Estimates, from a fitted model

Each compound, then its ML-estimated total thermal conductivity [W/(m K)]
C<sub>2</sub>Nd<sub>2</sub>O<sub>7</sub> 1.5
BeNNa 11
AsHfMn 4.8
CrSnTe<sub>3</sub> 1.2
Zn<sub>0.8064</sub>Hg<sub>0.0336</sub>Be<sub>0.04</sub>Cd<sub>0.12</sub>S (F-43m) 2.7
FO<sub>12</sub>Se<sub>4</sub>Tm<sub>3</sub> 1.5
KSnTe<sub>3</sub> 0.60
Ba<sub>0.51</sub>Sr<sub>0.49</sub>F<sub>2</sub> 3.6
Tl9BiS6 0.42
Cl<sub>2</sub>MoNi<sub>4</sub>O<sub>12</sub>Te<sub>4</sub> 1.9
Na4Rb5B3O9 (C2/c) 1.2
NaSrCr2H3C2O7 1.7
I<sub>2</sub>O<sub>8</sub>Zn 2.8
Zn3WO6 2.6
ZnO<sub>0.97</sub>S<sub>0.03</sub> (P6<sub>3</sub>mc) 22
Ba3P2Se8 0.9
NiSbV 5.1
Ba<sub>6</sub>Bi<sub>4</sub>O<sub>3</sub>Se<sub>2</sub> 1.0
As<sub>3</sub>Se<sub>5</sub>Tl 0.74
HRe<sub>3</sub>Se<sub>4</sub> 3.0
P<sub>4</sub>PtSn<sub>3</sub> 5.2
Ca<sub>3</sub>In<sub>7</sub>O<sub>16</sub>P 2.4
Rb2NaNO4 (P21/m) 0.75
CaMg<sub>2</sub>P<sub>2</sub> (P-3m1) 6.6